Approximate values: calculated results with some random noise added.

Note on v(O)-mediated Cl(O) diffusion in tetragonal SrTiO3 (q = +3) (remark: The guest and the vacancy have formal charges of one sign, so they may repel, and be kept together only by the definition): migration energy (E_m) for three-dimensional transport with approximate r2SCAN meta-GGA is about 0.66 eV.
Our approximate HSE06 hybrid DFT estimate of the energy barrier for migration along [0 0 1] for Be diffusing interstitially in β-Si3N4 (q = +2) is 0.3 eV.
Using approximate r2SCAN meta-GGA, we find that the migration energy (E_m) for three-dimensional transport for v(Ag)-mediated Zr(Ag) diffusion in fcc Ag is 0.93 eV.
For the migration energy (E_m) for three-dimensional transport for B diffusing interstitially in zinc-blende CdTe (q = +3), the approximate HSE06 hybrid DFT value is 1.1 eV.
Approximate HSE06 hybrid DFT puts the migration energy (E_m) for three-dimensional transport for v(In)-mediated Zr(In) diffusion in bixbyite In2O3 (q = -2) at about 3.34 eV.
In the approximate r2SCAN meta-GGA description of Zn diffusing interstitially in bixbyite In2O3 (q = +2), the migration energy (E_m) for three-dimensional transport is about 0.5 eV.
For reference, the approximate r2SCAN meta-GGA energy barrier for migration along [0 1 0] for Si diffusing interstitially in θ-Al2O3 (q = +4) (remark: In r2SCAN a form with the displaced host atom further from the guest, or the host further rearranged, lies up to 0.2 eV below the lowest compact form) is about 1.2 eV.
Result for F diffusing interstitially in monoclinic ZrO2 (q = +1) (remark: The r2SCAN search in 96 sites also met a path whose top is at only about 1.8 eV; The lowest form's or the saddle's largest moves, in the smaller cell and then in HSE06, add up to over 0.8 Å, so HSE06's value is less sure; At the highest saddle the closed shell isn't the lowest electronic state; If the spin changes on the way, to 2 unpaired electrons, the barrier in r2SCAN could be as low as 1.91 eV), approximate HSE06 hybrid DFT level, migration energy for two-dimensional diffusion in the (1 0 0) plane: 2.38 eV.
The approximate HSE06 hybrid DFT functional places the migration energy (E_m) for three-dimensional transport for Sn diffusing interstitially in zinc-blende AlAs (q = +2) at about 0.45 eV.
If you need the energy barrier for migration along [0 1 0] for Mo migration by the interstitial mechanism in GeO2 (P42/mnm, rutile, charge +5, unpaired electrons: 1) (remark: r2SCAN's barrier changed by +0.49 eV from the smaller supercell to the larger, so it may not be converged in the cell's size), approximate r2SCAN meta-GGA gives about 3.0 eV.
For the migration energy (E_m) for three-dimensional transport of Be diffusing interstitially in rock-salt MgO (q = +2), approximate r2SCAN meta-GGA yields about 2.24 eV.
